Machine-learning estimates, not calculations

Compound	Method	Remark	Interfacial work of separation [J m-2]
Ca(001) on ZrC(110) (rock salt structure)	ML-r²SCAN+rVV10	this method has passed no lab check, and failed one on pairs that react	2.73